Crystal & Space group & Method & Remark & Result \\
\hline
amorphous Si-doped TiO$_2$ (8 cation % Si) & - & ML-r2SCAN+rVV10 & a learned potential made the glass & mean number of nearest neighbours around a cation 5.47 \\
LaMg2Ni2 & I4/mmm & ML-r2SCAN & - & ε$_2$ at 1 eV excluding the intraband (Drude) term 33.8 \\